Estimates, from a fitted model

Columns: ML-estimated bandgap [electron-volts]; ML-estimated melting temperature T_m [kelvins]
EuLa4Se7 1.43 1891
Si0.53Sn0.47O2 5.01 1795
Gd4TiSe3.84Te0.16O4 0.30 1822
Ba2MnO4 (barium manganese oxide) 1.39 1761
Cs0.6Rb2.4BAs2 1.89 860
KIn2AgTe4 (potassium indium silver telluride) 1.01 925
Rb0.5Cs0.5ZnAs (rubidium cesium zinc arsenide) [P63/mmc] 1.15 1137
CoAgS2 (cobalt silver sulfide) 0.99 1255
TiSi16B2H22Cl6F2 [P-1] 2.34 510
PtCuO3 (platinum copper oxide) 1.42 1288
KDyMgS3 (potassium dysprosium magnesium sulfide) 3.69 1619
KEuO2 3.50 1907
Ba2Ti2O7 (barium titanium oxide) 3.17 1775
SrSnP1.8As0.2O8 4.88 1573
Ba2MgSb2 0.97 1434
K3Ta2Se11Sb 1.55 932
SiV4S8 [F-43m] 0.44 1647
CeLiSe2 (cerium lithium selenide) 2.06 1666
ZnIn2Se1.6O2.4 1.79 1470
TaPtO3 (tantalum platinum oxide) 1.24 1785
LiHo0.9Er0.1S2 (lithium holmium erbium sulfide) 3.44 1800
Cd2AgGaSe4 1.44 1224
ZnIn5Te8 (zinc indium telluride) [P-42c] 1.26 1036
TlAgI1.75Cl0.25 2.22 666
AsPb3Se4Br 1.28 875
S2PF [Pm-3m] 3.75 425
Ag1.6Na0.4O (silver sodium oxide) 1.68 997
MgAg2SnS4 (magnesium silver tin sulfide) 2.17 1198
CsEu(MoS4)2 1.35 1097
LuNb2Ga2AsO12 4.07 1570
Y8Sb2S15 2.04 1566
Ba5Yb8Zn4Se21 1.86 1541